Every entry in this file is a machine-learned estimate of what the listed functional would return, not a calculated or measured result. Some random noise has been added.

The predicted best-site segregation energy for a substitutional Se atom at the interface of Si(001) with an overlayer of NiGe (remark: an idealized interface), using ML-predicted r2SCAN, is about -1.6 eV.
With ML-predicted r2SCAN, the best-site segregation energy for a single Be atom replacing Si at the Si(001) face beneath a layer of PtSn2 (relaxed from COD 1539835) (remark: an idealized interface) is -2.0 eV.
The ML-predicted r2SCAN+rVV10 functional places the film-substrate work of separation (including relaxation, with the impurity remaining on the surface where it is more stable) for Sb(0001)/Sc2O3(110) (bixbyite structure) with Cl at 2.9 atoms per nm² between film and substrate (remark: this method failed a lab check: a work of adhesion's change between two substrates) at 0.5 J/m².
The dopant segregation energy (positive if the dopant prefers the semiconductor interior to every interface site) for the Ga/Si(111) heterointerface hosting Be on a host lattice site (remark: an idealized interface), according to ML-predicted r2SCAN, is about -0.5 eV.
In the ML-predicted r2SCAN description of the C_i defect at the interface that Si(111) forms with HfGe (remark: an idealized interface), the segregation energy per dopant atom is -2.7 eV.
Here the interfacial work of separation (both surfaces relaxed, impurity retained by the one that binds it more strongly) for TiN(001) on rock salt-type HfC(001) with an amount of Cl equivalent to 1/3 ML between them (remark: this method has passed no lab check, and failed one on pairs that react) is given by ML-predicted r2SCAN+rVV10 as about 1.2 J/m².
At the ML-predicted r2SCAN level, the segregation energy (final minus initial energy as the dopant leaves the semiconductor interior for the best interface site) for an extra Al atom between lattice sites at the junction of WNi4 (relaxed from COD 1523560) and Si(111) (remark: an idealized interface) is -3.3 eV.
Checked the ML-predicted HSE06 neutral-interstitial binding energy for a vacancy with one Sn on neighbouring lattice sites in Ge (Fd-3m) with interstitial Mn attached and got 3.02 eV.
[ML-predicted r2SCAN] The work of adhesion (energy per area to part the interface into relaxed surfaces, leaving the impurity where the energy is lower) for the Ta(110)/Fe2P-type Pd2Si(10-11) stack with an amount of Zr equivalent to 2/3 ML between the layers (remark: not checked against measurements) is about 3.5 J/m².
The cluster binding energy (isolated neutral vacancy and dopants minus the neutral cluster) that ML-predicted HSE06 assigns to a single C3V defect in Ge is 0.7 eV.
For Fe(110)/rock salt-type NaCl(110) with H at an areal density of 10.6 nm^-2 between film and substrate (remark: this method failed a lab check: a work of adhesion's change between two substrates), the ML-predicted r2SCAN+rVV10 relaxed work of separation (cost per unit area of detaching the film, with the impurity on the more favourable face) is about 0.4 J/m2.
The entry for Au(001) in contact with FeB-type TiSi(110) across an interface containing Zr at 9.9 atoms per nm² (remark: this method has passed no lab check, and failed one on pairs that react) records the ML-predicted r2SCAN+rVV10 interfacial work of separation as about 3.46 J/m2.
With ML-predicted HSE06, the binding energy (neutral pair relative to its separate neutral parts, positive if bound) for the first-neighbour pair formed by N on the O sublattice and Sn occupying one Ge site in quartz-type GeO2 is 0.40 eV.
